## MnFeAuGe (F-43m)
ML-r2SCAN results
G-modulus: 25 GPa

## (Al<sub>2</sub>O<sub>3</sub>)<sub>0.398</sub>(HfO<sub>2</sub>)<sub>0.496</sub>(Y<sub>2</sub>O<sub>3</sub>)<sub>0.105</sub> glass
ML-r2SCAN+rVV10 results
remark: a learned potential made the glass
elastic modulus: 144 GPa